crystal, functional, φBn [eV]
ZrO2-terminated BaZrO3(001)–Fe(110) interface, ML-r²SCAN+rVV10 with HSE06 band edges, 1.34
TiN(001) on BeAl2O4(101) (olivine structure), ML-r²SCAN+rVV10 with HSE06 band edges, 3.65
BiOCl(001)–Au(001) interface, ML-r²SCAN+rVV10 with HSE06 band edges, 0.23
Rh(111) on Li-ended LiAlO2(101) (γ-LiAlO2 structure), ML-r²SCAN+rVV10 with HSE06 band edges, 3.00
NiAl(110) on ScN(001) (rock salt structure), ML-r²SCAN+rVV10 with HSE06 band edges, -0.22
TiAl(101) on SrO-ended SrTiO3(001) (cubic perovskite structure), ML-r²SCAN+rVV10 with HSE06 band edges, 0.04
GaN(11−20)–CuAu(101) interface, ML-r²SCAN+rVV10 with HSE06 band edges, 1.45
NiAl(110) on PbWO4(101) (scheelite structure), ML-r²SCAN+rVV10 with HSE06 band edges, 1.74